Crystal; Symmetry; Case; Theory; Work function Φ [eV]
(1 0 0)-oriented Sr2Rh4GaSb3 surface; #115; -; ML-DFT (r2SCAN); 3.79
TiRe2Mo; Immm; (013) surface; ML-DFT (r2SCAN); 4.02
(1 1 2)-oriented KSrSb2 surface; #123; -; ML-DFT (r2SCAN); 2.83
(01-15)-oriented MgHfZr4N6 surface; #166; -; ML-DFT (r2SCAN); 2.65
(0001)-oriented Cu9Ga8Sb2 surface; #166; -; ML-DFT (r2SCAN); 4.55
(0 1 0)-oriented SrZnIn surface; #12; -; ML-DFT (r2SCAN); 3.41
Dy2ReCoIn3; Cmcm; (113) surface; ML-DFT (r2SCAN); 3.91
(10-12)-oriented Ga5Sn surface; #164; -; ML-DFT (r2SCAN); 4.17
(10-11)-oriented PrHg2 surface; #191; -; ML-DFT (r2SCAN); 3.39
(1 1 0)-oriented Ba8PtAu2 surface; #12; -; ML-DFT (r2SCAN); 2.30
(1 1 1)-oriented CoIrLi2 surface; #225; -; ML-DFT (r2SCAN); 2.98
(1 0 0)-oriented HoPt2 surface; #227; -; ML-r²SCAN+rVV10; 3.74